Estimates, from a fitted model

Columns: ML-estimated bulk modulus [gigapascals]; ML-estimated volume per atom [Å³]
AlCo2B2: 201 9.02
GdPrO3: 139 15.10
Sc0.9Zr0.1F3.4: 68 15.34
Ni2TiO4: 184 10.27
Na1.92Ag0.08Te: 22.1 31.0
Cd3Mo3N: 148 16.34
scandium triiodide (ScI3): 13.9 38.3
InLaS3 (space group Pnma, orthorhombic): 73 22.9